crystal  symmetry  functional  width of the hyperbolic region [eV]
Sc2CoSi2 (scandium cobalt silicide)  P4/mbm, No. 127  ML-r²SCAN  0.00